In place of calculations or measurements, all entries below give a machine-learned model's estimate of what the named method would yield. Some random noise has been added.

In ML-HSE, the E_bind (neutral defects, positive means attraction) associated with an interstitial Na atom next to an interstitial Ta atom in 3C-SiC is 2.08 eV.
Question: For Ta at an interstitial site next to an O vacancy defect (Taᵢ–Vac_O) in rutile tin(IV) oxide (P4₂/mnm, tetragonal), what is the association energy (neutral defects, positive if bound) in ML-HSE? Answer: 1.1 eV.
In the case of N on S's site next to interstitial Ru in zinc-blende ZnS (F-43m), the complex binding energy (neutral pair from neutral constituents, positive = bound) from ML-HSE is 3.3 eV.
When the Fe<sub>i</sub>–Y<sub>La</sub> complex in rhombohedral LaAlO<sub>3</sub> is treated with ML-HSE, the E<sub>b</sub> (positive = bound) for neutral defects is about 1.7 eV.
The ML-HSE data give the binding energy (positive if they attract) (between neutral defects) for Br on As's site next to interstitial Mn in zinc-blende AlAs (F-43m) as 0.4 eV.
Entry for a pair made of Ag substituting for Ga and interstitial S in monoclinic InGaZnO4 (IGZO) (No. 10, an ordered alloy): ML-HSE binding energy for neutral pair from neutral constituents (energy cost of separating the pair) = 2.4 eV.
Estimated binding energy for neutral pair from neutral constituents (positive means attraction) for a fluorine-on-carbon substitution neighboring a platinum-on-silicon substitution in 4H-silicon carbide (ML-HSE): about 4.64 eV.
The entry for the B-Sb pair (B<sub>i</sub>–Sb<sub>Se</sub>) in zinc-blende ZnSe (F-43m) records the ML-HSE E<sub>bind</sub> (neutral pair from neutral constituents, energy cost of separating the pair) as 2.50 eV.
Modelling a complex of Si on the O site and interstitial F (Si_O–Fᵢ) in tetragonal OSn with ML-HSE, one finds that the association energy (neutral defects, energy cost of separating the pair) is 1.18 eV.
Our ML-HSE estimate of the binding energy (positive if they attract) (between neutral defects) for S on P's site next to interstitial Ag in zinc-blende GaP (F-43m) is about 0.5 eV.
For a system consisting of V_O–Cd_Ga in InGaZnO4 (P2/m, #10, ordered alloy phase), the ML-HSE pair binding energy (energy cost of separating the pair) for neutral pair from neutral constituents is 2.7 eV.
Our ML-HSE estimate of the binding energy (positive if they attract) (between neutral defects) for a pair made of substitutional lithium on the titanium site and substitutional calcium on the titanium site in tetragonal strontium titanate is about -1.17 eV.
For a system consisting of the bismuth–sodium complex (Bi(Ga)–Na(i)) in CuAu-type In0.5Ga0.5As (atomically ordered alloy), the ML-HSE Eb (positive if bound) for neutral pair from neutral constituents is 0.8 eV.
At the ML-HSE level, the binding energy (positive if they attract) (between neutral defects) for a Cu–Sb defect pair (CuGe–SbO) in quartz-type germanium oxide is 4.5 eV.
Within ML-HSE, the association energy (neutral defects, energy cost of separating the pair) for Mg on Si's site next to Ru on Si's site in 4H-SiC (P63mc) comes to about 0.9 eV.
Note on an In–Al defect pair (In_{Y}–Al_{i}) in cubic Y2O3 (Ia-3): pairing energy (neutral defects, positive means attraction) with ML-HSE is about 1.5 eV.
For the binding energy (positive if they attract) (between neutral defects) for the copper-gold pair (Cu(Zr)–Auᵢ) in O₄SiZr (I4₁/amd), the ML-HSE value is 3.75 eV.
